Machine-learning estimates, not calculations

- Fm-3m Au(100) on Pm-3m Ti3AlC(100): ML-estimated r2SCAN+rVV10 interfacial work of separation 3.86 J/m2
- cubic FeNi$_3$(110)/hexagonal V$_2$AlC(0001) stack: ML-estimated r2SCAN+rVV10 interfacial work of separation 5.39 J/m2
- B20 PdGa(100)/orthorhombic SrNbO$_3$(010) stack: ML-estimated r2SCAN+rVV10 interfacial work of separation 1.59 J/m2
- hexagonal Pt$_2$Si$_3$(10$\bar{1}$0)/cubic SrPd$_2$(100) stack: ML-estimated r2SCAN+rVV10 interfacial work of separation 2.63 J/m2
- HfSi(111) covered by Mg(0001): ML-estimated r2SCAN+rVV10 (remark: this method has passed no lab check, and failed one on pairs that react) interfacial work of separation 1.86 J/m2
- Fd-3m Ti2C(100) on I41/amd MoB(001): ML-estimated r2SCAN+rVV10 interfacial work of separation 4.79 J/m2
- orthorhombic Ta$_5$B$_6$(010)/hexagonal LaGa$_2$(10$\bar{1}$1) stack: ML-estimated r2SCAN+rVV10 interfacial work of separation 2.9 J/m2
- delafossite PtCoO$_2$(01$\bar{1}$2)/B2 PrMg(110) stack: ML-estimated r2SCAN+rVV10 interfacial work of separation 3.35 J/m2
- Cu3Au-type PaIr$_3$(100)/tetragonal TaMoN(001) stack: ML-estimated r2SCAN+rVV10 interfacial work of separation 2.81 J/m2
- Pm-3m HoTl(111) on R-3m Y2C(0001): ML-estimated r2SCAN+rVV10 interfacial work of separation 1.93 J/m2
- OsO$_2$(110) covered by Hf(0001): ML-estimated r2SCAN+rVV10 (remark: this method has passed no lab check, and failed one on pairs that react) interfacial work of separation 5.16 J/m2
- TaN(10$\bar{1}$0) [P$\bar{6}$m2]/cubic SrTl(111) stack: ML-estimated r2SCAN+rVV10 interfacial work of separation 1.42 J/m2